Estimates from a network trained on simulations for known or invented materials

When TiZnO₃(112̄0) surface (R3m, #160) (from the bulk band edges) is calculated with ML-r2SCAN, the ionization energy is 6.84 eV.
When La3Ag4In (R-3m) is calculated with ML-r2SCAN+rVV10, the bulk modulus is 64 GPa.
We ran ML-r2SCAN on SbZr on amorphous Al2O3 (remark: a learned potential made the glass) and found that its unrelaxed work of separation is 0.89 J/m².
When Cl₃H (P4₁2₁2, #92) is calculated with ML-r2SCAN+rVV10, the formation energy is -0.33 eV/atom.
We ran ML-r2SCAN on LaFeTi (P6̄2m, #189) and found that its plasma frequency is 2.11 eV.
When Zr(0001) deposited on calcite-structured MgCO₃(101̄4) is calculated with ML-r2SCAN+rVV10 with HSE06 band edges, the electron barrier is 2.02 eV.
We ran ML-r2SCAN+rVV10 with HSE06 band edges on C on S's site in In2S3 (P61) (in the growth that favours it most) (remark: further charges may be stable) and found that its formation energy with Fermi level in mid gap is 3.59 eV.
We ran ML-r2SCAN on NiMg₂O₄ (Pbam, #55) and found that its shear modulus is 101 GPa.
We ran ML-r2SCAN+rVV10 on Te-Ag glass (10 at.% Ag, balance Te) (remark: a learned potential made the glass) and found that its Young's modulus is 24.2 GPa.
When AlN(0001) covered by NbGe₂ is calculated with ML-r2SCAN with HSE06 band edges (remark: this method failed a lab check), the electron barrier is 2.59 eV.
When BaCuS₂O₆ (P4/mmm, #123) is calculated with ML-r2SCAN (remark: without LO-TO splitting), the highest zone-center phonon frequency is 1110 cm-1.
When hexagonal NbN(101̄0) deposited on Cu₃TaS₄(110) is calculated with ML-r2SCAN+rVV10 (remark: this method failed a lab check), the work of separation is 0.75 J/m².
We ran ML-PBE0 on N on O's site in La2O3 (Ia-3) (remark: further charges may be stable) and found that its transition level above valence band (0/-1) is 2.55 eV.
When Ga₀.₀₇Sb₀.₂₇Se₀.₆₆ glass is calculated with an ML model of a learned potential, the density is 5.09 g/cm³.
We ran ML-HSE06 on Rb₄K₄SbI₃O₅ (C2/c, #15) and found that its estimated band gap is 3.51 eV.
We ran ML-HSE06 with spin–orbit coupling on the junction between In₀.₈₇₅Al₀.₁₂₅As₀.₁₂₅P₀.₈₇₅ and Al₀.₅₆₂₅Ga₀.₄₃₇₅P₀.₁₈₇₅Sb₀.₈₁₂₅, pseudomorphic on InP(110) (remark: this method failed a lab check) and found that its hole barrier from the first layer into the second is -0.87 eV.
We ran an ML model of a dielectric-dependent hybrid with spin–orbit coupling on the junction between SrHfₓTi₁₋ₓO₃ (x = 0.5) and NaNbO₃, pseudomorphic on SrTiO₃(001) (remark: this method failed a lab check) and found that its electron barrier from the first layer into the second is -1.25 eV.
When crystalline Nb3HfC4 on amorphous ZrO2 with 2 O/nm² between them is calculated with ML-r2SCAN (remark: a learned potential made the glass), the unrelaxed work of separation is 3.92 J/m².
When Sn₃MgO₄ (P6̄2c, #190) is calculated with ML-r2SCAN, quasi-harmonic to first order, the mean linear thermal expansion at 300 K by r2SCAN is 14.5 10⁻⁶/K.
When HfYGe₄ (P6/mmm, #191) is calculated with ML-r2SCAN, the estimated band gap is 0.00 eV.
When ZnCo₃Nb₂(0001) surface (P6₃/mmc, #194) is calculated with ML-RPBE, the adsorption energy of CO by RPBE is -1.82 eV.
We ran ML-r2SCAN on AlIr₂(101) surface (P2/m, #10) and found that its surface energy is 2.28 J/m2.
When Zr₂AgBaF₁₁ (I4₁/a, #88) is calculated with ML-r2SCAN, the bulk modulus is 70 GPa.
When Ac2Hf3O9 (P-1) is calculated with ML-r2SCAN0, the formation energy is -3.85 eV/atom.
When Ge₀.₂₂Sb₀.₁₉Te₀.₁₈Se₀.₄₁ glass is calculated with ML-r2SCAN with HSE06's shift (remark: a learned potential made the glass; this method failed a lab check), the estimated Tauc gap is 1.00 eV.
When a V_B× center in Fe₂YB₂ (C2/c, #15) (μ_B at the B-rich limit) is calculated with ML-r2SCAN, the formation energy is 2.22 eV.
We ran ML-r2SCAN with HSE06 band edges on a substitutional Tb impurity at the Ru site in Ru3Al2Si3 (P-1) (growth conditions giving the lowest defect formation energy) (remark: further charges may be stable) and found that its formation energy with Fermi level in mid gap is 4.37 eV.
We ran ML-HSE06 with spin-orbit coupling on SnNaP (P3m1, #156) and found that its estimated band gap is 1.09 eV.
We ran ML-HSE06 with spin–orbit coupling on InAs/In0.4375Ga0.5625As0.8125P0.125Sb0.0625 on In0.875Al0.125As(001) (remark: this method failed a lab check) and found that its hole barrier from the first layer into the second is -0.14 eV.
We ran ML-r2SCAN with HSE06 band edges on a V_S center in Ru₃MgS₄ (P1̄, #2) (remark: further charges may be stable) and found that its transition level above valence band (0/-1) is 0.81 eV.
When Cr₈Al₄₀Mn₁₂Sr₅ (R3̄m, #166) is calculated with ML-r2SCAN, the plasma frequency is 1.61 eV.
When a Hᵢ center in BeTm₂SiTe₄ (Pc, #7) is calculated with an ML model of the study of a defect (r2SCAN+rVV10, against HSE06's band edges) (remark: further charges may be stable), the defect's formation energy in mid-gap, under the growth that favours it is 1.03 eV.